| Compound | Symmetry | Theory | Result |
|---|---|---|---|
| ZnNiMn4 | Cmcm | ML-r2SCAN | resistivity times mean free path along worst axis 30.3 ×10⁻¹⁶ Ω m² |
| Y6Al3In4Fe3O24 | P-1 | ML-HSE06 | predicted least direct gap 3.75 eV |